{"formula": "Pt3Ge(112) [I4/mcm] deposited on BeS(110) [F-43m], lattice match 2", "xc": "ML-r2SCAN+rVV10 with HSE06 band edges", "remark": "this method failed a lab check", "barrier height ΦBn [eV]": 2.03}
{"formula": "P4/mmm FePt(001) on Pca21 HfO2(100)", "xc": "ML-r2SCAN+rVV10 with HSE06 band edges", "remark": "this method failed a lab check", "barrier height ΦBn [eV]": 1.65}